Approximate values from a learned model for possibly hypothetical materials:

Task: estimate the ML-r²SCAN result for CoSi<sub>2</sub>Ni<sub>2</sub>Rh<sub>4</sub> (Fm-3m).
Answer: Young's modulus 247 GPa

Task: estimate the ML-r²SCAN result for Li3LuN2 (Ia-3).
Answer: Young's modulus 150 GPa

Q: What does ML-r²SCAN+rVV10 give for La5Al2O2 (R3m)?
A: The Young's modulus is 67 GPa.

Task: estimate the ML-r²SCAN result for La<sub>2</sub>CrIrO<sub>8</sub> (Cmmm).
Answer: Young's modulus 132 GPa